Estimated by a model fitted to DFT

We ran ML-r2SCAN on migration of the calcium interstitial in tetragonal zirconium(IV) oxide (q = +2) and found that its migration barrier is 2.08 eV.
We ran ML-estimated HSE06 on vanadium migration by the interstitial mechanism in SiO2 in P3221 (α-quartz, charge +1) and found that its migration barrier is 0.39 eV.